Properties predicted by machine learning for materials that may not exist (not first-principles results).

When Ce2Co3Ru in R-3m, no. 166 is calculated with ML-r2SCAN meta-GGA, the ρλ along the most favorable axis is 16 ×10⁻¹⁶ Ω m².